Machine-learning estimates, not calculations

When mobile interstitial Ti [+2] in wurtzite ZnO is calculated with ML-estimated r2SCAN, the migration energy is 1.1 eV.
We ran estimated HSE06 on Ta on interstitial sites in charge state +3 in ZrO2 (monoclinic) and found that its rate-limiting migration barrier is 2.4 eV.